Surrogate-model predictions for materials that may not exist (not calculations).

crystalline TaNiC₂/amorphous Al₂O₃, with 2 interfacial O atoms per nm²
functional: ML-r2SCAN meta-GGA
remark: a learned potential made the glass; this method failed a lab check
WF_eff: 4.4 eV

crystalline ScZrN₂/amorphous HfO₂
functional: ML-r2SCAN meta-GGA
remark: a learned potential made the glass; this method failed a lab check
WF_eff: 3.4 eV

Ag₃Zr/amorphous ZrO₂
functional: ML-r2SCAN meta-GGA
remark: a learned potential made the glass; this method failed a lab check
WF_eff: 3.8 eV

Ca3Mo on amorphous SiO2
functional: ML-r2SCAN meta-GGA
remark: a learned potential made the glass; this method failed a lab check
WF_eff: 3.0 eV

Ca3Ru on amorphous HfO2
functional: ML-r2SCAN meta-GGA
remark: a learned potential made the glass; this method failed a lab check
WF_eff: 3.3 eV

crystalline Ti₃Nb/amorphous ZrO₂
functional: ML-r2SCAN meta-GGA
remark: a learned potential made the glass; this method failed a lab check
WF_eff: 3.6 eV

crystalline Pt₃AlC₄/amorphous Al₂O₃
functional: ML-r2SCAN meta-GGA
remark: a learned potential made the glass; this method failed a lab check
WF_eff: 4.4 eV

V₃Tl/amorphous Al₂O₃
functional: ML-r2SCAN meta-GGA
remark: a learned potential made the glass; this method failed a lab check
WF_eff: 4.0 eV

AlSi/amorphous ZrO₂
functional: ML-r2SCAN meta-GGA
remark: a learned potential made the glass; this method failed a lab check
WF_eff: 3.7 eV

largely disordered HfPb/amorphous ZrO₂, with 4.5 interfacial O atoms per nm²
functional: ML-r2SCAN meta-GGA
remark: a learned potential made the glass; this method failed a lab check
WF_eff: 3.6 eV

CoY/amorphous SiO₂
functional: ML-r2SCAN meta-GGA
remark: a learned potential made the glass; this method failed a lab check
WF_eff: 3.1 eV

V₃Y/amorphous SiO₂
functional: ML-r2SCAN meta-GGA
remark: a learned potential made the glass; this method failed a lab check
WF_eff: 3.2 eV

NiTa/amorphous HfO₂
functional: ML-r2SCAN meta-GGA
remark: a learned potential made the glass; this method failed a lab check
WF_eff: 3.9 eV

crystalline Cu3TiN4 on amorphous HfO2
functional: ML-r2SCAN meta-GGA
remark: a learned potential made the glass; this method failed a lab check
WF_eff: 4.3 eV

NbNi/amorphous Al₂O₃, with 2 interfacial O atoms per nm²
functional: ML-r2SCAN meta-GGA
remark: a learned potential made the glass; this method failed a lab check
WF_eff: 4.2 eV

Pd₃Tl/amorphous HfO₂, with 7 interfacial O atoms per nm²
functional: ML-r2SCAN meta-GGA
remark: a learned potential made the glass; this method failed a lab check
WF_eff: 6.0 eV